Estimated by a model fitted to DFT

1. 4H-SiC, In atom occupying a C site beside Al substituting for Si: ML-HSE06 binding energy (positive if they attract) (between neutral defects) 1.81 eV
2. monoclinic Ga2O3, Zn on the Ga sublattice and Sr at a site normally held by Ga on neighbouring sites: ML-HSE06 binding energy (positive if they attract) (between neutral defects) 0.56 eV
3. wurtzite AlN, substitutional Zn on the Al site in the first coordination shell of the C_Al substitutional defect: ML-HSE06 binding energy (positive if they attract) (C_Al(+1) + Zn_Al(0) → C_Al–Zn_Al(+1)) 0.88 eV
4. o-HfO2 (Pca21), complex of a Sc_Hf substitution and an extra, interstitial N atom: surrogate HSE06 binding energy associated with Sc_Hf(-1) + N_i(+2) → Sc_Hf–N_i(+1) 0.74 eV